Estimates, from a fitted model

# ML-estimated mean atomic volume [Å³ per atom]; ML-estimated bulk modulus B [GPa]; ML-estimated highest optical mode frequency [cm⁻¹]; ML-estimated formation enthalpy [eV/atom]
Ba4Ge20Cr3 (space group Pm-3n) = 22 64 283 -0.30
Li6RbSb2S6F = 21 26 482 -1.30
K6Gd2Mg3Ge6O21 = 15.2 71 846 -2.49
BH5SN2O (space group Pnma) = 10.1 14 3462 -0.61
InCdMoO6 = 12.8 120 840 -1.78
CaSi2Ag2 = 19.1 80 404 -0.27
VCu = 12.8 150 278 0.05
In2Si5 (space group Ibam) = 21 71 419 0.10
Zn(BeN)2 = 8.5 170 906 -0.86
Yb2S3O12 = 14.2 41 1300 -2.30
K2ZnC4S4N4 = 21 12 1986 -0.24
MnTeSbO6 = 12.2 110 698 -1.59
P2I2F11 = 18.0 10 932 -2.21
Pd1.79Au2.21 = 15.9 180 176 -0.09
Ca3CeRu2O9 = 12.5 140 717 -2.58
Mn2Ga10Pt = 16.3 90 281 -0.27
Ge0.85Al0.15Te = 28 35 233 -0.26
La2BeRhO6 = 11.9 160 777 -2.83
Sr3CeRu2O9 = 13.5 140 734 -2.54
SrBiAlO4 = 15.2 71 826 -2.62
Cu0.04Au0.96 = 16.8 170 156 0.02
ZnCl2O10 = 16.0 16 1330 -0.21
CaK8O9Si2 = 17.4 47 916 -2.43
K2P2MnO7 = 14.8 47 1172 -2.58